crystal & functional & W_ad (unrelaxed) [J/m2] \\
\hline
MoSe2 monolayer supported on NiSi2(110) & ML-r²SCAN+rVV10 & 0.37 \\